Surrogate-model predictions

- wurtzite aluminum nitride, B–O defect pair (B_{Al}–O_{N}): ML-HSE06 complex binding energy (> 0 is attractive) for neutral defects 0.9 eV
- B3 aluminum arsenide, C–Mo defect pair (C_{As}–Mo_{Al}): ML-predicted HSE06 complex binding energy (> 0 is attractive) for E_F at midgap 0.65 eV
- diamond cubic silicon, substitutional vanadium neighboring Na in an interstitial position: ML-HSE06 complex binding energy (> 0 is attractive) for vanadium_{Si}′ + Na_{i}• -> (vanadium_{Si}–Na_{i})× 0.76 eV
- 2H-tungsten disulfide, Be–La defect pair (Be_{W}–La_{W}): ML-estimated HSE06 complex binding energy (> 0 is attractive) for E_F at midgap 1.05 eV
- cubic zinc selenide, F–Be defect pair (F_{Se}–Be_{i}): surrogate HSE06 complex binding energy (> 0 is attractive) for neutral defects 1.46 eV
- B1 magnesium oxide, P–P defect pair (P_{O}–P_{O}): ML-predicted HSE06 complex binding energy (> 0 is attractive) for P_{O}••• + P_{O}••• -> (P_{O}–P_{O})•••••• 0.39 eV
- diamond-cubic germanium, K–Cl defect pair (K_{Ge}–Cl_{i}): ML-HSE06 complex binding energy (> 0 is attractive) for E_F at the VBM 0.9 eV
- alpha-tin monoxide, C–Cr defect pair (C_{O}–Cr_{i}): ML-HSE06 complex binding energy (> 0 is attractive) for E_F at the VBM 0.26 eV
- argutite (germanium dioxide), F–S defect pair (F_{O}–S_{O}): surrogate HSE06 complex binding energy (> 0 is attractive) for F_{O}• + S_{O}•• -> (F_{O}–S_{O})••• -0.31 eV
- 4H-silicon carbide, vacancy–F defect pair (V_{C}–F_{i}): surrogate HSE06 complex binding energy (> 0 is attractive) for V_{C}• + F_{i}′ -> (V_{C}–F_{i})× 2.56 eV
- zircon-type ZrSiO4, Ga–N defect pair (Ga_{Zr}–N_{i}): surrogate HSE06 complex binding energy (> 0 is attractive) for Ga_{Zr}′ + N_{i}′ -> (Ga_{Zr}–N_{i})′′ -0.01 eV
- monoclinic hafnium oxide [P2_1/c], Mg–Ni defect pair (Mg_{Hf}–Ni_{i}): ML-HSE06 complex binding energy (> 0 is attractive) for neutral defects 4.88 eV
- IGZO [P2/m], K–Ta defect pair (K_{Ga}–Ta_{Zn}), ordered alloy: surrogate HSE06 complex binding energy (> 0 is attractive) for K_{Ga}′′ + Ta_{Zn}••• -> (K_{Ga}–Ta_{Zn})• 1.99 eV
- fluorite calcium fluoride, Lu–F defect pair (Lu_{Ca}–F_{i}): ML-HSE06 complex binding energy (> 0 is attractive) for Lu_{Ca}× + F_{i}′ -> (Lu_{Ca}–F_{i})′ 0.31 eV
- m-zirconia, In–Zn defect pair (In_{Zr}–Zn_{Zr}): surrogate HSE06 complex binding energy (> 0 is attractive) for In_{Zr}′ + Zn_{Zr}× -> (In_{Zr}–Zn_{Zr})′ 0.64 eV
- diamond (carbon), Fe–Te defect pair (Fe_{C}–Te_{C}): ML-HSE06 complex binding energy (> 0 is attractive) for Fe_{C}× + Te_{C}• -> (Fe_{C}–Te_{C})• 3.16 eV